| crystal | symmetry | system | functional | remark | result |
|---|---|---|---|---|---|
| ZnAlGeP₃ | Cm, No. 8 | aluminum on the zinc site | ML-r2SCAN+rVV10 with HSE06 band edges | further charges may be stable | E(0/+1) - E_VBM 1.54 eV |
| Ca₃NbAs₃O | Pnma, No. 62 | - | ML-r2SCAN+rVV10 | without LO-TO splitting | highest Γ-point phonon frequency 686 cm⁻¹ |
| (130)-oriented La₄SiO₂ surface | Cmcm, No. 63 | - | ML-r²SCAN | - | surface energy γ 0.74 J/m2 |
| trigonal PtSe₂(0001)/SiO₂(100) (I4̄2d) | - | - | ML-r2SCAN+rVV10 | this method failed a lab check | ideal work of separation (W_sep) 0.60 J/m2 |
| La₂GeRuO₈ | C2, No. 5 | germanium self-interstitial | ML-HSE | further charges may be stable | E(0/+1) - E_VBM 1.83 eV |
| ordered Rb₀.₅Na₁.₅ZnPbS₄ | I4̄2m, No. 121 | - | ML-r²SCAN | - | high-frequency dielectric constant ε_∞ 5.17 |
| K₂ScIO₆ | Fm3̄m, No. 225 | - | ML-HSE | - | estimated band-gap energy 3.70 eV |
| Mg₅Sc₃Cd₄Co | Pmn2₁, No. 31 | - | ML-r²SCAN | - | plasma frequency ω_p 2.96 eV |
| La₄YFe₅ | I4/mcm, No. 140 | - | ML-r²SCAN | - | incompressibility 43.9 GPa |
| tetragonal SnO₂(110)/rhombohedral CaCN₂(011̄2) heterointerface | - | - | ML-r2SCAN+rVV10 with HSE06 band edges | - | valence band discontinuity ΔE_v (positive if higher in SnO₂) -1.83 eV |
| ZnTe–ZnSe₀.₃₁₂₅Te₀.₆₈₇₅ heterointerface, pseudomorphic on ZnTe(001) | - | - | ML-HSE06 with spin–orbit coupling | this method failed a lab check | conduction band discontinuity ΔE_c (positive if higher in ZnSe₀.₃₁₂₅Te₀.₆₈₇₅) -0.40 eV |
| Tl₂SiSe₃ | P1̄, No. 2 | - | ML-HSE | - | estimated band-gap energy 2.06 eV |
| NaAg₃Ce₂Se₆ | Cm, No. 8 | - | ML-r2SCAN+rVV10 | - | incompressibility 49.8 GPa |
| hexagonal BN(0001) with a CsCl-type TmTl(110) overlayer | - | - | ML-r2SCAN+rVV10 with HSE06 band edges | this method failed a lab check; 4f levels left out | Schottky barrier to the conduction band 1.68 eV |
| KTa₀.₅Sb₀.₅O₃–Sr₀.₅Ca₀.₅Hf₀.₇₅Sn₀.₂₅O₃ heterointerface, pseudomorphic on LaScO₃(001) | - | - | an ML model of a dielectric-dependent hybrid with spin–orbit coupling | this method failed a lab check | conduction band discontinuity ΔE_c (positive if higher in Sr₀.₅Ca₀.₅Hf₀.₇₅Sn₀.₂₅O₃) 1.93 eV |
| amorphous Ag55Ga33In12 oxide | - | - | ML-r²SCAN | a learned potential made the glass | total dielectric constant (electronic + ionic) 14.8 |